Crystal	Symmetry	Case	Theory	Result
BiCu5Y2	Pmm2	-	ML-PBEsol	resistivity at 300 K 31.5 μΩ cm
FeH8K2Mg2(100)	Pbam	from the bulk band edges	ML-r2SCAN	ionization potential 3.75 eV
BaLi2Se2	I4/mmm	-	ML-r2SCAN+rVV10	mean lattice thermal conductivity with one isotope of each element at 300 K by the Boltzmann equation in r2SCAN 3.6 W/(m K)
molybdenum disulfide monolayer on a tantalum carbide (100) electrode	-	-	ML-r2SCAN+rVV10	unrelaxed work of separation 0.79 J/m²